| Compound | Symmetry | System | Theory | Remark | Result |
|---|---|---|---|---|---|
| Zn2(Se2O7)(SeO4) | #38 | - | ML-r2SCAN+U+rVV10 | - | bulk modulus B_0 47.7 GPa |
| Hg3Ga2Te6 | #22 | - | ML-DFT (r2SCAN) | - | optical dielectric constant calculated with r2SCAN 11.4 |
| melt-quenched amorphous Hf16.9Nb13.6Si5.4O35.3N28.9 | - | - | ML-r2SCAN with HSE06's shift | a learned potential made the glass; this method failed a lab check | predicted optical band gap E_g from the Tauc plot 3.13 eV |
| Ca3BSb | #221 | - | ML-DFT (r2SCAN) | - | Drude plasma energy ħΩ_p 2.54 eV |
| amorphous Ta0.9Nb0.1O2.14N0.24 deposited on GaN | - | - | ML-r2SCAN with hybrid band edges | a learned potential made the glass; this method failed a lab check | electron tunneling barrier 0.93 eV |
| Mn6Ru5 | #151 | migration of the Mn vacancy, path: the easiest | ML-r2SCAN on a learned potential's paths | - | activation energy for migration 1.21 eV |
| Ba4InGe3 | #25 | (012)-oriented surface | ML-DFT (r2SCAN) | - | work function Φ 2.42 eV |
| Mg2Ti(CN2)N2 | #201 | - | ML-r2SCAN+rVV10 | - | formation energy per atom -1.05 eV/atom |
| Zr3MgNi | #11 | - | ML-DFT (r2SCAN) | - | formation energy per atom -0.11 eV/atom |
| melt-quenched amorphous Si26La11.6Y1.2O41N20.2 | - | - | an ML model of a learned potential | - | mass density ρ_m 4.09 g/cc |
| ZrO2 | #155 | (0001)-oriented surface, from the bulk band edges | ML-DFT (r2SCAN) | - | ionization potential 7.82 eV |
| RbCrZrS4 | #74 | - | ML-hybrid DFT (HSE06) | - | predicted energy band gap 2.02 eV |
| BaAg4Au8 | #139 | neutral vacant Ag site, at the Ag-rich extreme | ML-DFT (r2SCAN) | - | energy of formation 0.61 eV |
| BaScGa2 | #123 | - | ML-DFT (r2SCAN) | - | Drude plasma energy ħΩ_p 4.20 eV |
| melt-quenched amorphous La30.3Zr9.1O54.5N6.1 | - | - | ML-r2SCAN with HSE06's shift | a learned potential made the glass; this method failed a lab check | predicted optical band gap E_g from the Tauc plot 3.64 eV |
| BaLaThTe3 | C2/m | neutral La vacancy, La-rich | ML-r2SCAN+rVV10 | - | energy of formation 1.65 eV |
| BaCo3O4 | #47 | - | ML-DFT (r2SCAN) | without LO-TO splitting | highest Γ-point phonon frequency 591 cm^-1 |
| CrSe2 | #64 | - | ML-hybrid DFT (HSE06) | - | predicted energy band gap 0.00 eV |
| amorphous Al59Si16Zr15Sr10 oxide | - | - | ML-r2SCAN+rVV10 | a learned potential made the glass | formation energy relative to the pure elements -3.26 eV/atom |
| Mo3Ca on top of amorphous HfO2, with 2 O/nm² at the interface | - | - | ML-DFT (r2SCAN) | a learned potential made the glass | unrelaxed W_sep 2.98 J m-2 |
| LaCuOSe(101)/FeSi(100) | - | - | ML-r2SCAN+rVV10 with HSE06 band edges | - | valence band offset (film relative to the substrate) -0.19 eV |
| Ti2Pt2GaBi | I-42d | Pt migration by the interstitial mechanism, charge: 2, path: the easiest | ML-r2SCAN+rVV10 on a learned potential's paths | - | activation energy for migration 0.99 eV |
| AgGaO2 | C2/c | - | ML-DFT (r2SCAN) | - | predicted energy band gap 0.99 eV |
| Li2CeCu2S4 | C2/m | temperature: 300 | ML-DFT (r2SCAN) | - | average lattice thermal conductivity κ_L at 300 K without isotope scattering (Boltzmann transport equation, r2SCAN) 2.93 W m-1 K-1 |
| YCuOSe | #129 | substitutional vanadium on the Cu site | ML-hybrid DFT (HSE06) | further charges may be stable | transition level ε(0/1+) measured from the VBM 1.52 eV |
| NaZn4AuSc2O8 | #166 | - | ML-r2SCAN, quasi-harmonic to first order | - | r²SCAN orientation-averaged coefficient of linear thermal expansion at 300 K 6.8 ×10⁻⁶ K⁻¹ |
| HfFr6Ga4Al2 | Immm | - | ML-DFT-PBEsol | - | predicted energy band gap 0.00 eV |
| MnPt(001)/SrMg2Bi2(10-11) stack | - | - | ML-r2SCAN+rVV10 with HSE06 band edges | this method failed a lab check | Schottky barrier to the conduction band 0.44 eV |
| Sr6Al4In5As13 | #6 | neutral vacant As site, at the As-rich extreme | ML-r2SCAN+rVV10 | - | energy of formation 2.10 eV |
| CuPd(110) on KBr(001) (rock salt structure) | - | - | ML-r2SCAN+rVV10 with HSE06 band edges | - | Schottky barrier to the conduction band 2.36 eV |
| Cu3TaTe4 | P-43m | neutral Te vacancy, Te-rich | ML-r2SCAN+rVV10 | - | energy of formation 3.87 eV |
| MgCdZnO3 | #33 | - | ML-DFT (r2SCAN) | - | hole effective mass 2.70 m_0 |